Estimated by a model fitted to DFT

- Pm-3m strontium manganite (100) covered by I-4 zinc thiogallate (100): ML-r2SCAN+rVV10 interfacial work of separation 0.83 J/m2
- F-43m cadmium telluride (110) covered by P2₁/c tricalcium tungstate (010): ML-r2SCAN+rVV10 interfacial work of separation 0.52 J/m2